In [I4/mmm, no. 139], isolated P impurity by ML-DFT-r2SCAN → dissolution energy from the elemental solute 0.86 eV
P [Cmce], dilute B solute by ML-r²SCAN+rVV10 → dissolution energy from the elemental solute 1.06 eV
Mn [Im-3m, no. 229], isolated Ga impurity by ML-DFT-r2SCAN → dissolution energy from the elemental solute -0.60 eV
C [P6_3/mmc, no. 194], isolated Zn impurity by ML-r²SCAN+rVV10 → dissolution energy from the elemental solute 6.96 eV